These calculated values have been blurred a little, so none is exact

- 4H-SiC, As on Si's site next to P on C's site: approximate HSE06 (remark: As_Si–P_C(+2) can rearrange into a lower defect; As_Si–P_C(0) can rearrange into a lower defect) energy of the +2/0 transition above the valence band top 2.91 eV
- HfO2 (space group Pca21), nearest-neighbor pair of an oxygen interstitial and a H_i interstitial: approximate HSE06 thermodynamic charge transition level (+2/+1) from the valence band 0.35 eV